Estimates for ideal, clean interfaces

Formula & Method & Work of separation W_sep [J m⁻²] \\
\hline
Fd-3m NdPt2(111) on Im-3m Ta(100) & ML-r²SCAN+rVV10 & 3.99 \\
Cmcm YGe(010) on P-6m2 TaN(11-20) & ML-r²SCAN+rVV10 & 2.97 \\
face-centered cubic Pt(110) on hexagonal WC(10-11) & ML-r²SCAN+rVV10 & 5.08 \\
rutile-type RuO2(101) on face-centered cubic Pb(111) & ML-r²SCAN+rVV10 & 1.13 \\
cubic RuAl(110) on orthorhombic CuSe2(101) & ML-r²SCAN+rVV10 & 2.48 \\
hexagonal TiB2(10-11) on cubic BaMoO3(100) & ML-r²SCAN+rVV10 & 2.87 \\
body-centered cubic W(110) on hexagonal MoC(11-20) & ML-r²SCAN+rVV10 & 5.26 \\
C2/m Pt3Si(11-1) on I4/mcm Pt3Ge(211) & ML-r²SCAN+rVV10 & 3.22 \\